Estimates, from a fitted model

For each compound: ML-estimated band gap [eV]; ML-estimated highest phonon frequency [wavenumbers]; ML-estimated melting temperature [kelvin]
In4Ge0.75Si0.25S4, 1.88, 427, 999
CsPbBr0.93Cl2.07, 2.71, 153, 793
SrZn1.4Cd0.6P2, 1.68, 297, 1418
DyH3 (dysprosium trihydride), 2.55, 1501, 1400
GeO8Tb4, 4.87, 725, 2270
ytterbium erbium telluride YbErTe3, 0.84, 159, 1604
KGeCl3 (potassium germanium chloride), 3.91, 312, 474
Sr2DyNbO6, 3.85, 789, 2679
HgIH, 3.21, 1413, 348
Ga0.76In1.24Se3, 2.08, 272, 1147
InScHg2S5, 1.95, 374, 1210
lead manganese iodide Pb0.64Mn0.36I2, 2.60, 148, 721
La0.9Ce0.1P3O9, 7.69, 1273, 1218
KP0.9As0.1H3O4F, 6.82, 2826, 657
In0.83Ga0.17CuTe2, 1.05, 195, 1044
sodium silver chloride NaAgCl2, 4.28, 172, 736
BaSbTe2.94Se0.06, 0.61, 172, 1037
GeC0.8O0.2, 1.97, 988, 1393
Ce15C8Ni0.8N24.2, 2.66, 1512, 1897
tin gold iodide Sn2AuI7 (P-1), 1.62, 194, 508
Ag4.95Cu0.05SbS4, 1.55, 331, 873
Al2Gd4Cu4S9, 2.08, 408, 1504
PrB2Cl0.8Br0.2O4, 5.80, 1419, 1469
GeFeSeO, 1.26, 577, 1082